Estimates, from a fitted model

Each compound, then its ML-estimated heat of formation [eV/atom]
YLi3O3 is -2.77
RbMnS2O8 is -1.85
Sn4Li6SeS6 is -0.98
CoI3O9 is -0.49
HfSb is -0.73
SrTi2Te is -0.77
SeCl2 (R-3m) is -0.34
Cs15Si4 is -0.05